{"compound": "SrYHfScCN5", "space_group": "P-1", "method": "ML-r2SCAN", "formation energy [eV atom⁻¹]": -1.44}
{"compound": "(10-2) VTe3 surface", "space_group": "P2_1/m", "method": "ML-r2SCAN+rVV10", "work function Φ [eV]": 4.69}